Estimates for ideal, clean interfaces

crystal, theory, remark, work of separation [J/m²]
P-3m1 Ta2C(0001) on I4/mmm La2O2Te(101), ML-estimated r²SCAN+rVV10, this method failed a lab check: work of separation, 0.81
Ca(110) on top of CuAu3(110), ML-estimated r²SCAN+rVV10, -, 3.44
PtCoO2(0001) on top of Nb3Pt(110), ML-estimated r²SCAN+rVV10, -, 6.61
Na2O(111)–AgMg(110) interface, ML-estimated r²SCAN+rVV10, this method failed a lab check: a work of adhesion's change between two substrates, 0.66
WC(10-11) on top of Bi2In4S9(001), ML-estimated r²SCAN+rVV10, this method failed a lab check: work of separation, 2.58
P63/mmc PtSb(10-11) on Fm-3m Pd(110), ML-estimated r²SCAN+rVV10, -, 3.32
Th(110) on top of TaNi3(010), ML-estimated r²SCAN+rVV10, -, 4.27
P63/mcm Mn5Ge3(10-10) on P-4m2 AlInP2(112) [zincblende (110)], ML-estimated r²SCAN+rVV10, this method failed a lab check: work of separation, 1.34
ThNi2(10-11) on top of LaTaO4(001), ML-estimated r²SCAN+rVV10, this method failed a lab check: work of separation, 1.65
P3221 SiO2(10-10) on R-3m Ba2PCl(0001), ML-estimated r²SCAN+rVV10, -, 1.5
TaS3(10-2) on top of NbTe4(100), ML-estimated r²SCAN+rVV10, -, 0.21
Nb6C5(110) on top of TaSi2(0001), ML-estimated r²SCAN+rVV10, -, 3.46
P-3m1 Ni2In3(0001) on Pnma HfSi(001), ML-estimated r²SCAN+rVV10, -, 2.21
Fm-3m Cs2TeBr6(100) on P4/nmm WO3(001), ML-estimated r²SCAN+rVV10, -, 0.2
HfMo2(111) on top of SiC2N4(111), ML-estimated r²SCAN+rVV10, this method failed a lab check: work of separation, 2.29
Cr2AlC(0001) on top of Ti2N(111), ML-estimated r²SCAN+rVV10, -, 4.65
Mo5Ge3(100) on top of MoC(11-20), ML-estimated r²SCAN+rVV10, -, 2.83
PbBrF(001) on top of BaSe(100), ML-estimated r²SCAN+rVV10, -, 0.27
VB(010) on top of ZnTe(110), ML-estimated r²SCAN+rVV10, this method failed a lab check: work of separation, 2.22
ThRh3(111) on top of Au(111), ML-estimated r²SCAN+rVV10, -, 3.21
Ti(0001) on top of YH2(111), ML-estimated r²SCAN+rVV10, -, 2.4
TiC(001)–Na(110) interface, ML-estimated r²SCAN+rVV10, "this method has passed no lab check, and failed one on pairs that react", 0.93
P6422 TaSi2(0001) on P63/mmc Os(0001), ML-estimated r²SCAN+rVV10, -, 5.71
AgBr(100) on top of ZnGa2O4(100), ML-estimated r²SCAN+rVV10, -, 0.87